Estimates, from a fitted model

ML-estimated in-plane lattice constant [Å]
tetragonal K2PdI6 [No. 128] | 8.7
rhombohedral SrCs4Mg3F12 [No. 166] | 5.88
rhombohedral Cr2Si3 [No. 167] | 4.97
trigonal HIrN4O4 [No. 144] | 8.3
cubic AgTl2Te3Br [No. 225] | 9.2
Gd2Mg3Ru [P4/mmm] | 5.82
cubic NiFe1.9Al0.1O4 [No. 227] | 8.4
cubic MnCr4CuSe8 [No. 216] | 10.3